Estimated by a model fitted to DFT

At the estimated HSE06 level, a complex of As on the Zr site and Y on the Zr site in monoclinic ZrO2 shows a pair binding energy at total charge -2 of 0.01 eV.

At the surrogate HSE06 level, Y at a site normally held by Si in the first coordination shell of an empty Si lattice site in hafnon (HfSiO4) shows an energy gain upon Y_Si(-1) + v_Si(-1) → Y_Si–v_Si(-2) of 0.7 eV.

According to ML-estimated HSE06, a complex of Nb substituting for Ga and an extra, interstitial N atom in wurtzite GaN (P63mc) has a binding energy of the neutral pair of 2.04 eV.

According to surrogate HSE06, Hf on Si's site next to a vacancy of Si in beta-Si3N4 has a binding energy of the -3 complex of 1.29 eV.

At the ML-estimated HSE06 level, Al on Hf's site next to interstitial N in monoclinic HfO2 shows a binding energy of the +2 complex of 2.76 eV.

At the ML-estimated HSE06 level, the F interstitial and a single S atom replacing Si side by side in zinc-blende SiGe (an ordered alloy) shows a complex binding energy for total charge +1 of 0.98 eV.

At the ML-HSE06 level, a nearest-neighbor pair of an extra, interstitial nickel atom and an extra, interstitial carbon atom in diamond cubic Si shows a neutral-state association energy of 0.88 eV.

At the surrogate HSE06 level, one C atom in place of a host Ge atom adjacent to a single Ag atom replacing Ge in germanium shows a stabilization energy of the pair in Ag_Ge(-2) + C_Ge(0) → Ag_Ge–C_Ge(-2) of 0.63 eV.

At the surrogate HSE06 level, the Si_Ge-Na_i pair in rutile GeO2 (P42/mnm) shows a binding energy for E_F pinned at the valence band's top of 0.09 eV.

According to surrogate HSE06, substitutional C on the N site immediately neighbouring one Br atom in place of a host N atom in wurtzite AlN has a binding energy (positive if they attract) (Br_N(0) + C_N(-1) → Br_N–C_N(-1)) of 0.33 eV.

According to surrogate HSE06, the Ga_La-Mo_La pair in hexagonal La2O3 has a defect-pair binding energy for Ga_La(0) + Mo_La(-1) → Ga_La–Mo_La(-1) of 0.35 eV.

According to ML-predicted HSE06, Mg substituting for In and substitutional Re on the Zn site on neighbouring sites in InGaZnO4 (P2/m) (an ordered alloy) has a binding energy (positive if they attract) (Mg_In(-1) + Re_Zn(+4) → Mg_In–Re_Zn(+3)) of 1.14 eV.

At the surrogate HSE06 level, the Be_C-Cl_i pair in diamond shows a binding energy for Be_C(0) + Cl_i(+1) → Be_C–Cl_i(+1) of 4.41 eV.

At the estimated HSE06 level, a Na interstitial beside C in place of one N atom in sinoite (Si2N2O) shows a pair binding energy at total charge -2 of -0.27 eV.

According to ML-HSE06, the Fe_Ti-Si_O complex in rutile TiO2 has a pair binding energy for a Fermi level at the host's own trapped hole's level of 0.29 eV.

At the surrogate HSE06 level, the nearest-neighbour pair of one Ag atom in place of a host Cd atom and F at an interstitial site in cubic CdTe shows a binding energy (positive if they attract) (between neutral defects) of 0.41 eV.